Compound & Space group & Case & Method & Ionization potential [eV] \\
\hline
Tl$_2$GeTe$_3$ & P$\bar{1}$ & (100) facet & ML-r²SCAN+rVV10 & 4.68 \\